Estimates, from a fitted model

# ML-estimated electrical resistivity [μΩ·cm]; ML-estimated enthalpy of formation from the elements [eV/atom]; ML-estimated Debye temperature Θ_D [K]; ML-estimated room-temperature thermal conductivity [W/(m K)]
NdNiAsO | 1400, -1.95, 278, 3.27
Ti3P7 (Im-3m) | 110, -0.78, 598, 9.8
NbCrGe | 170, -0.34, 428, 5.5
PrSn2Pt | 52, -0.91, 222, 15.9
Nd3Al3W2N2 | 140, -0.74, 322, 4.48
Ca2SnIr3 | 64, -0.52, 255, 14.1
Ir2Gd8S | 250, -0.79, 178, 1.12
Sn13Rh4Au3 | 51, -0.34, 203, 15.8
Ni2AgSe3 | 150, -0.28, 216, 5.6
Cd4Ag7P | 29, -0.06, 182, 25.8
Au3Si4 | 29, -0.04, 271, 27.8
Rh3CSe | 100, -0.07, 270, 8.8
Fe3Ge0.3Si0.7 | 62, -0.19, 460, 15.8
Cr3Fe | 90, 0.07, 557, 9.2
EuPt5 | 28, -0.52, 253, 28.2
Ho11In9Tc4 (Cmmm) | 74, -0.51, 234, 11.0
BaOs2P2 | 64, -0.73, 294, 16.1
LuGa4Co | 29, -0.47, 328, 27.3
BaMoSe3 | 340, -1.27, 189, 0.78
Cu(NiSe)2 | 73, -0.30, 257, 11.7
GeFe2As1.41P0.59 | 200, -0.26, 378, 3.03
NiRuSi | 140, -0.51, 397, 7.1
Na1.8Mo5.85Pt0.15Se6 | 130, -0.68, 209, 2.44
AlGdSi3 | 61, -0.41, 380, 16.3